compound & theory & remark & valence offset (film less substrate) [eV] \\
\hline
cubic SrTiO$_{3}$(110)/cubic InP(110) heterojunction & ML-r²SCAN+rVV10 with HSE06 band edges & - & -2.62 \\
rhombohedral GaF$_{3}$(0001)/tetragonal CuGaS$_{2}$(110) heterojunction & ML-r²SCAN+rVV10 with HSE06 band edges & - & -5.31 \\
cubic CaO(100)/trigonal Er$_{2}$O$_{2}$Se(0001) heterojunction, coincidence cell 3 & ML-r²SCAN+rVV10 with HSE06 band edges & 4f levels left out & -1.78 \\
cubic MgAl$_{2}$O$_{4}$(111)/rocksaline MgMoN$_{2}$(10$\bar{1}$0) heterojunction & ML-r²SCAN+rVV10 with HSE06 band edges & - & -4.61 \\